Rough figures, taken from calculations and perturbed at random.

If you need the solute energy difference (germanium interior minus silicon interior) for In in place of Ge or Si at the interface of Ge on Si(001) (1.69×10¹⁴ per cm²), approximate DFT-HSE06 gives about -0.62 eV.
If you need the site energy inside Si$_{0.5}$Ge$_{0.5}$ with respect to that inside Ge for indium replacing germanium or silicon at the interface of Si$_{0.5}$Ge$_{0.5}$ grown on (001)-oriented germanium (1.55·10¹⁴ at./cm²) (remark: the alloy is an ordered stand-in), approximate DFT-HSE06 gives about 0.26 eV.
Entry for Mg in place of Al, Ga or In at the interface of In0.5Al0.5P on In0.5Ga0.5P(001) (1.55×10¹⁴ per cm²): approximate DFT-HSE06 solute energy within In$_{0.5}$Al$_{0.5}$P referenced to that within In$_{0.5}$Ga$_{0.5}$P = 0.0 eV.
Approximate DFT-HSE06 puts the solute energy within In$_{0.5}$Ga$_{0.5}$P referenced to that within GaAs for the O-on-As or O-on-P substitutional defect at the interface of In$_{0.5}$Ga$_{0.5}$P on (001) GaAs (1.56·10¹⁴ at./cm²) at -0.55 eV.
Next is the hydrogen interstitial at the interface between Al$_{0.25}$Ga$_{0.75}$N and the GaN(0001) substrate (2.85·10¹⁴ at./cm²), where approximate DFT-HSE06 puts the solute energy within Al$_{0.25}$Ga$_{0.75}$N referenced to that within GaN at about -0.11 eV.
In approximate DFT-HSE06, the solute energy difference (germanium interior minus silicon interior) associated with In in place of Ge or Si at the interface of Ge on Si(110) (1.59×10¹⁴ per cm²) is -0.44 eV.
Applied to the fluorine interstitial defect at the interface formed by Si$_{0.5}$Ge$_{0.5}$ on the (110) face of silicon (1.19·10¹⁴ at./cm²) (remark: the alloy is an ordered stand-in), approximate DFT-HSE06 gives the site energy inside Si$_{0.5}$Ge$_{0.5}$ with respect to that inside Si as about 0.18 eV.
For reference, the approximate DFT-r2SCAN solute energy difference (germanium interior minus silicon interior) for Li in an interfacial interstitial site of the Ge-on-Si(001) heterostructure (1.69·10¹⁴ at./cm²) is about 0.13 eV.
For B in place of Ga or In at the interface of In0.5Ga0.5As on InP(001) (1.43×10¹⁴ per cm²), the solute energy within In$_{0.5}$Ga$_{0.5}$As referenced to that within InP at the approximate DFT-r2SCAN level of theory is 0.0 eV.
For the Sb-on-As or Sb-on-P substitutional defect at the interface of In$_{0.5}$Ga$_{0.5}$P on (001) GaAs (1.56·10¹⁴ at./cm²), approximate DFT-r2SCAN gives the solute energy within In$_{0.5}$Ga$_{0.5}$P referenced to that within GaAs as about 0.2 eV.
Turning to the fluorine interstitial defect at the interface formed by Si$_{0.75}$Ge$_{0.25}$ on the (001) face of silicon (1.69·10¹⁴ at./cm²) (remark: the alloy is an ordered stand-in), the approximate DFT-HSE06 site energy inside Si$_{0.75}$Ge$_{0.25}$ with respect to that inside Si amounts to about 0.07 eV.
Within the approximate DFT-HSE06 approximation, the site energy inside Si$_{0.5}$Ge$_{0.5}$ with respect to that inside Ge for antimony replacing germanium or silicon at the interface of Si$_{0.5}$Ge$_{0.5}$ grown on (001)-oriented germanium (1.55·10¹⁴ at./cm²) (remark: the alloy is an ordered stand-in) takes the value -0.2 eV.
System: Ge on (001) Si with Pb substitution for either Ge or Si at the interface (1.69·10¹⁴ at./cm²); functional: approximate DFT-r2SCAN; solute energy difference (germanium interior minus silicon interior): about 0.01 eV.
This section concerns the copper interstitial defect at the interface formed by Si$_{0.75}$Ge$_{0.25}$ on the (001) face of silicon (1.69·10¹⁴ at./cm²) (remark: the alloy is an ordered stand-in), whose site energy inside Si$_{0.75}$Ge$_{0.25}$ with respect to that inside Si in approximate DFT-r2SCAN is about 0.1 eV.
Evaluating the solute energy within In$_{0.25}$Ga$_{0.75}$As referenced to that within GaAs for the In$_{0.25}$Ga$_{0.75}$As/GaAs(001) heterostructure with an interfacial As atom replaced by C (1.56·10¹⁴ at./cm²) with approximate DFT-HSE06 gives -0.05 eV.
For a system consisting of substitutional B on Ge or Si sites at the Si$_{0.75}$Ge$_{0.25}$/Si(001) interface (1.69·10¹⁴ at./cm²) (remark: the alloy is an ordered stand-in), the approximate DFT-r2SCAN site energy inside Si$_{0.75}$Ge$_{0.25}$ with respect to that inside Si is -0.03 eV.
Our approximate DFT-r2SCAN estimate of the solute energy within In$_{0.5}$Ga$_{0.5}$As referenced to that within InP for S in place of As or P at the interface of In0.5Ga0.5As on InP(001) (1.43×10¹⁴ per cm²) is about -0.03 eV.
If approximate DFT-r2SCAN is used for P in place of Ge or Si at the interface of Ge on Si(111) (1.95×10¹⁴ per cm²), the resulting solute energy difference (germanium interior minus silicon interior) is 0.40 eV.
